Machine-learning estimates, not calculations

{"compound": "titanium dioxide (100) [P42/mnm]/RbPrSe2(10-14) [R-3m] junction", "method": "ML-r2SCAN+rVV10", "W_sep [J m⁻²]": 0.73}
{"compound": "Sc3InN(100) [Pm-3m]/yttrium antimonide (100) [Fm-3m] junction", "method": "ML-r2SCAN+rVV10", "W_sep [J m⁻²]": 2.37}
{"compound": "diplatinum silicide (101) [I4/mmm]/Nb2Se(001) [C2/m] junction", "method": "ML-r2SCAN+rVV10", "W_sep [J m⁻²]": 1.67}
{"compound": "TmIn3(100) [Pm-3m]/YMg(110) [Pm-3m] junction", "method": "ML-r2SCAN+rVV10", "W_sep [J m⁻²]": 2.12}
{"compound": "Pm-3m YZn(110) on C2/m MgMoO4(010)", "method": "ML-r2SCAN+rVV10", "remark": "this method failed a lab check: work of separation", "W_sep [J m⁻²]": 0.69}
{"compound": "copper(111) [Fm-3m]/cesium hexachlorostannate (111) [Fm-3m] junction", "method": "ML-r2SCAN+rVV10", "remark": "this method failed a lab check: work of separation", "W_sep [J m⁻²]": 0.65}
{"compound": "Pt(001) on BaF2(111) (fluorite structure)", "method": "ML-r2SCAN+rVV10", "remark": "this method failed a lab check: a work of adhesion's change between two substrates", "W_sep [J m⁻²]": 0.61}
{"compound": "platinum(111)/molybdenum trioxide (100) interface", "method": "ML-r2SCAN+rVV10", "remark": "this method failed a lab check: a work of adhesion's change between two substrates", "W_sep [J m⁻²]": 0.67}
{"compound": "gold(110) [Fm-3m]/NbGa3(001) [I4/mmm] junction", "method": "ML-r2SCAN+rVV10", "W_sep [J m⁻²]": 2.51}
{"compound": "PdCoO2(01-12) [R-3m]/Pb2OClF(001) [Cmme] junction", "method": "ML-r2SCAN+rVV10", "remark": "this method failed a lab check: work of separation", "W_sep [J m⁻²]": 0.94}
{"compound": "tantalum digermanide (10-10) [P6222]/vanadium dihydride (111) [Fm-3m] junction", "method": "ML-r2SCAN+rVV10", "W_sep [J m⁻²]": 2.26}
{"compound": "V3Sb(110) [Pm-3n]/diiron boride (101) [I4/mcm] junction", "method": "ML-r2SCAN+rVV10", "W_sep [J m⁻²]": 5.7}